Estimates for ideal, clean interfaces

Compound & Method & Remark & Result \\
\hline
Fm-3m Al(100) on Cmcm CsCuO(100) & estimated r²SCAN+rVV10 & this method failed a lab check: work of separation & separation work 0.84 J/m^2 \\
orthorhombic Cu$_{2}$GeTe$_{3}$ (101) grown on tetragonal LaOF (101) & estimated r²SCAN+rVV10 & this method failed a lab check: work of separation & separation work 0.77 J/m^2 \\
bcc Li (110) grown on monoclinic MoO$_{2}$ (010) & estimated r²SCAN+rVV10 & - & separation work 2.5 J/m^2 \\
Pm-3m CoAl(110) on C2/m Al2O3(100) & estimated r²SCAN+rVV10 & this method failed a lab check: work of separation & separation work 0.53 J/m^2 \\
hexagonal Hf$_{2}$S (0001) grown on tetragonal ScVO$_{4}$ (100) & estimated r²SCAN+rVV10 & this method failed a lab check: work of separation & separation work 3.13 J/m^2 \\
hexagonal Ru (10$\bar{1}$0) grown on hexagonal Mg (0001) & estimated r²SCAN+rVV10 & - & separation work 3.43 J/m^2 \\
Cmcm LaRh(111) on I4/mmm Gd2BiO2(001) & estimated r²SCAN+rVV10 & - & separation work 2.12 J/m^2 \\
cubic LaPd$_{3}$ (111) grown on monoclinic Ni$_{3}$Sn$_{4}$ (001) & estimated r²SCAN+rVV10 & - & separation work 2.19 J/m^2 \\
cubic MgAu (111) grown on tetragonal NbPd$_{3}$ (101) & estimated r²SCAN+rVV10 & - & separation work 3.23 J/m^2 \\
cubic LaRh$_{2}$ (110) grown on rhombohedral Ti$_{5}$Al$_{2}$C$_{3}$ (0001) & estimated r²SCAN+rVV10 & - & separation work 4.15 J/m^2 \\
Sr(001) on ScN(001) (rock salt structure) & estimated r²SCAN+rVV10 & this method failed its lab check & ideal work of separation (W$_{sep}$) 0.76 J/m^2 \\
NiSi (210) (MnP structure)/Re (0001) interface & estimated r²SCAN+rVV10 & this method has passed no lab check, and failed one on pairs that react & ideal work of separation (W$_{sep}$) 3.91 J/m^2 \\
Fd-3m HfMo2(110) on Pbca HfO2(010) & estimated r²SCAN+rVV10 & this method failed a lab check: work of separation & separation work 2.67 J/m^2 \\
L10 MnPt (101) grown on hexagonal MgB$_{2}$ (10$\bar{1}$1) & estimated r²SCAN+rVV10 & - & separation work 3.11 J/m^2 \\
orthorhombic Ru$_{5}$Si$_{3}$ (010) grown on orthorhombic Sr$_{2}$Si (001) & estimated r²SCAN+rVV10 & this method failed a lab check: work of separation & separation work 2.35 J/m^2 \\
tetragonal Ba$_{2}$Nb$_{5}$O$_{9}$ (001) grown on cubic ScAs (100) & estimated r²SCAN+rVV10 & - & separation work 1.12 J/m^2 \\
Cmcm LaRh(010) on Pnnm OsP2(101) & estimated r²SCAN+rVV10 & this method failed a lab check: work of separation & separation work 3 J/m^2 \\
cubic V$_{3}$Sn (100) grown on hexagonal Ti$_{2}$AlC (0001) & estimated r²SCAN+rVV10 & - & separation work 3.93 J/m^2 \\
orthorhombic Sc$_{2}$Se$_{3}$ (001) grown on orthorhombic LaFeO$_{3}$ (100) & estimated r²SCAN+rVV10 & - & separation work 1.38 J/m^2 \\
P-3m1 PdTe2(0001) on I4/m Ga2Te5(100) & estimated r²SCAN+rVV10 & this method failed a lab check: work of separation & separation work 0.3 J/m^2 \\
cubic Nb$_{3}$Ge (100) grown on cubic ThN (100) & estimated r²SCAN+rVV10 & - & separation work 2.99 J/m^2 \\
cubic MgAu (111) grown on tetragonal LaOCl (001) & estimated r²SCAN+rVV10 & this method failed a lab check: work of separation & separation work 0.44 J/m^2 \\
cubic Ca (110) grown on perovskite YScO$_{3}$ (110) & estimated r²SCAN+rVV10 & this method failed a lab check: work of separation & separation work 1.48 J/m^2 \\
zircon-type ZrSiO$_{4}$ (100) grown on cubic TiPtGe (110) & estimated r²SCAN+rVV10 & - & separation work 1.88 J/m^2 \\